Estimates from a network trained on simulations for materials that may not exist (not first-principles results).

Pd2SiS4 in #129, sulfur vacancy defect / ML-r²SCAN with HSE06 band edges (remark: further charges may be stable) / (+/0) level relative to the valence band maximum 0.51 eV
ZnTeSe2 in I-43m, Se on Te's site / ML-HSE06 (remark: further charges may be stable) / (+/0) level relative to the valence band maximum 0.16 eV
KCdBr3 in #194, cadmium antisite on the potassium site / ML-r²SCAN+rVV10 with HSE06 band edges (remark: further charges may be stable) / (+/0) level relative to the valence band maximum 2.68 eV
Fr2HgO2 in #166, mercury vacancy defect / ML-r²SCAN with HSE06 band edges (remark: further charges may be stable) / (+/0) level relative to the valence band maximum 1.11 eV
NASICON-type NaHf2(AsO4)3, niobium substitutional on hafnium / ML-HSE06 (remark: further charges may be stable) / (+/0) level relative to the valence band maximum 3.82 eV
AlNSBr3 in #53, native bromine interstitial / ML-r²SCAN+rVV10 with HSE06 band edges (remark: further charges may be stable) / (+/0) level relative to the valence band maximum 1.17 eV
GeS in Pnma, Al on Ge's site / ML-DD-RSH-CAM (remark: further charges may be stable) / (+/0) level relative to the valence band maximum 0.81 eV
Sr2ZnN2 in I4/mmm, La on Sr's site / ML-r²SCAN with HSE06 band edges (remark: further charges may be stable) / (+/0) level relative to the valence band maximum 1.57 eV
CaY2S4 in #62, yttrium antisite on the calcium site / ML-DD-RSH-CAM (remark: further charges may be stable) / (+/0) level relative to the valence band maximum 2.91 eV
ordered Ge0.5Si0.5O2 in #88, germanium vacancy defect / ML-r²SCAN with HSE06 band edges (remark: further charges may be stable) / (+/0) level relative to the valence band maximum 1.98 eV
HfTiO4 in P-1, interstitial H / ML-r²SCAN with HSE06 band edges (remark: further charges may be stable) / (+/0) level relative to the valence band maximum 3.92 eV
CuInO2 (copper indium oxide) in #194, magnesium substitutional on copper / ML-r²SCAN with HSE06 band edges (remark: further charges may be stable) / (+/0) level relative to the valence band maximum 1.58 eV
Ba2Ge in #62, lithium interstitial / ML-r²SCAN with HSE06 band edges (remark: further charges may be stable) / (+/0) level relative to the valence band maximum 0.28 eV
AgCu2TaS4 in #121, sulfur antisite on the silver site / ML-HSE06 (remark: further charges may be stable) / (+/0) level relative to the valence band maximum 0.37 eV
Li3(CO3)F in #167, fluorine vacancy defect / ML-DD-RSH-CAM (remark: further charges may be stable) / (+/0) level relative to the valence band maximum 7.57 eV
Mg6ZrS8 in #225, sulfur antisite on the zirconium site / ML-HSE06 (remark: further charges may be stable) / (+/0) level relative to the valence band maximum 0.82 eV